C12H16Br6O6 (P21/c); ML-r2SCAN+rVV10; electron effective mass: 6 m_0
WSeS (R3m), substitutional Nb on the W site (NbW); ML-HSE06 (remark: further charges may be stable); transition level ε(0/+) measured from the VBM: 0.0 eV